Gd4NiGe3O13 (space group P63, hexagonal) by ML-r2SCANh -> predicted bandgap 4.60 eV